Estimates, from a fitted model

Just to confirm, the room-temperature ML-estimated mean atomic volume of RbAlBr4 is 35.6 Å³. Just to confirm, the room-temperature ML-estimated mean atomic volume of Bi7 Cl11 S5 is 26.1 Å³. Just to confirm, the room-temperature ML-estimated mean atomic volume of RbTcSO3 is 20.9 Å³. Just to confirm, the room-temperature ML-estimated mean atomic volume of Ge6 Li1 Ru6 is 13.61 Å³. Just to confirm, the room-temperature ML-estimated mean atomic volume of holmium nickel arsenide (Ho$_5$Ni$_4$As$_{14}$) is 18.35 Å³. Just to confirm, the room-temperature ML-estimated mean atomic volume of Ba1 F1 Mg1 Se1 (P4/nmm) is 22.6 Å³. Just to confirm, the room-temperature ML-estimated mean atomic volume of Cu1 F5 Ge1 Rb1 is 15.74 Å³.